Worth remembering: Cu0.74Fe0.18Mg0.016Mn0.064Al1.99O4 has an ML-estimated compressional wave velocity of 8.4 km/s.